Within ML-r2SCAN+rVV10 on a learned potential's paths, Te vacancy migration in monoclinic InTi2Te4 (P2/m) (path: the easiest) is found to have a migration barrier of 0.90 eV.
The (110) surface of tetragonal YHf8Al3 (P4/mmm) was studied in ML-DFT-r2SCAN, where its work function equals 3.90 eV.